Learned estimates of DFT results for known or invented materials (not simulated directly).

melt-quenched amorphous aluminum silicon boron oxynitride (Al0.68Si0.18B0.14O0.636N0.636) / ML-r2SCAN+rVV10 (remark: a learned potential made the glass) / density: 2.95 g/cm^3
amorphous Ge29Te55S16 / ML-r2SCAN+rVV10 (remark: a learned potential made the glass) / density: 4.90 g/cm^3
melt-quenched amorphous AlGaBLuOx (Al:Ga:B:Lu = 80:8:7:5) / ML-r2SCAN+rVV10 (remark: a learned potential made the glass) / density: 3.68 g/cm^3
amorphous Si67B24Mo9 oxide / ML-r2SCAN+rVV10 (remark: a learned potential made the glass) / density: 2.39 g/cm^3
amorphous Si54Al33W13 oxide / ML-r2SCAN+rVV10 (remark: a learned potential made the glass) / density: 3.04 g/cm^3
melt-quenched amorphous Sn0.63Ti0.25In0.12Ox / ML-r2SCAN+rVV10 (remark: a learned potential made the glass) / density: 6.05 g/cm^3
melt-quenched amorphous silicon aluminum yttrium oxynitride (Si0.54Al0.27Y0.19O1.222N0.365) / ML-r2SCAN+rVV10 (remark: a learned potential made the glass) / density: 3.31 g/cm^3
melt-quenched amorphous Zn0.56Sc0.4Zr0.04Ox / ML-r2SCAN+rVV10 (remark: a learned potential made the glass) / density: 4.81 g/cm^3
melt-quenched amorphous K0.64Te0.2Bi0.16Ox / ML-r2SCAN+rVV10 (remark: a learned potential made the glass) / density: 4.61 g/cm^3
a-Ir0.29W0.29Al0.24Ta0.18 / ML-DFT-r2SCAN (remark: a learned potential made the glass) / density: 15.11 g/cm^3
melt-quenched amorphous S0.48In0.38Ag0.14 / ML-r2SCAN+rVV10 (remark: a learned potential made the glass) / density: 5.54 g/cm^3
amorphous Hf86Ba9Zr5 oxide / ML-r2SCAN+rVV10 (remark: a learned potential made the glass) / density: 8.78 g/cm^3
melt-quenched amorphous hafnium zirconium silicon aluminum oxynitride (Hf0.45Zr0.23Si0.18Al0.14O0.772N0.772) / ML-r2SCAN+rVV10 (remark: a learned potential made the glass) / density: 7.04 g/cm^3
a-Ni0.55P0.24Fe0.21 / ML-DFT-r2SCAN (remark: a learned potential made the glass) / density: 7.66 g/cm^3
melt-quenched amorphous S0.43Te0.32Ge0.15Sb0.1 / ML-r2SCAN+rVV10 (remark: a learned potential made the glass) / density: 4.20 g/cm^3
amorphous Ta37Sb15Te29Se19 / ML-r2SCAN+rVV10 (remark: a learned potential made the glass) / density: 8.61 g/cm^3